At the ML-r²SCAN level, Cs$_3$LiHg$_2$F$_9$ (space group P$\bar{3}$m1, #164) shows a formation energy of -2.3 eV/atom.
At the ML-r²SCAN level, Li$_3$MgGa$_2$ (space group P6$_3$/mmc, #194) shows a formation energy of -0.3 eV/atom.